ML estimates for known or invented materials (not simulated directly).

Crystal, Method, Remark, Electron injection barrier [eV]
P63/mmc TaS2(0001) on Fdd2 Au2O3(110), ML-r2SCAN+rVV10 with HSE06 band edges, this method failed a lab check, 1.28
CoB(110) [Pnma] contact to SnO₂(100) [P4₂/mnm], ML-r2SCAN+rVV10 with HSE06 band edges, this method failed a lab check, -0.21
Tm(0001) [P6₃/mmc] contact to NaInSe₂(101̄4) [R3̄m], ML-r2SCAN+rVV10 with HSE06 band edges, this method failed a lab check; 4f levels left out, -0.17
Cmcm NbB(010) on P63mc ZnS(10-10) [4H polytype], ML-r2SCAN+rVV10 with HSE06 band edges, this method failed a lab check, 1.19
Pt(100) [Fm3̄m] contact to Ba₂Bi₂O₅(011) [P2₁/c], ML-r2SCAN+rVV10 with HSE06 band edges, this method failed a lab check, 1.35
P4/mmm CuAu(101) on F-43m BAs(110), ML-r2SCAN+rVV10 with HSE06 band edges, this method failed a lab check, 1.39
P4/mmm CuAu(001) on Pnma SrV2O6(100), ML-r2SCAN+rVV10 with HSE06 band edges, this method failed a lab check, 0.49
Pt(110) [Fm3̄m] contact to MgMoN₂(0001) [P6₃/mmc], ML-r2SCAN+rVV10 with HSE06 band edges, this method failed a lab check, 1.65
"NdGa₂(101̄2) [P6/mmm] contact to Ba₂ZrO₄(001) [I4/mmm], fit 2", ML-r2SCAN+rVV10 with HSE06 band edges, this method failed a lab check; 4f levels left out, 0.65
NdMg₂(110) [Fd3̄m] contact to Cu₂HgSiSe₄(010) [Pmn2₁], ML-r2SCAN+rVV10 with HSE06 band edges, this method failed a lab check; 4f levels left out, 0.18
Mn₃Ga(001) [I4/mmm] contact to SrHfO₃(010) [Pnma], ML-r2SCAN+rVV10 with HSE06 band edges, this method failed a lab check, 1.93
Cu₂SnTe₃(010) [Imm2] contact to PdS(110) [P4₂/m], ML-r2SCAN+rVV10 with HSE06 band edges, this method failed a lab check, -0.13
Nb(110) [Im3̄m] contact to Bi₂O₂Te(101) [I4/mmm], ML-r2SCAN+rVV10 with HSE06 band edges, this method failed a lab check, -0.69
"VNi₃(001) [I4/mmm] contact to BaBr₂(001) [Pnma], fit 2", ML-r2SCAN+rVV10 with HSE06 band edges, this method failed a lab check, 1.33
Pm-3m TbMg(110) on Ia-3d Y3Al5O12(110), ML-r2SCAN+rVV10 with HSE06 band edges, this method failed a lab check; 4f levels left out, 1.26
W(110) [Im3̄m] contact to BaNiF₆(112̄0) [R3̄m], ML-r2SCAN+rVV10 with HSE06 band edges, this method failed a lab check, 0.53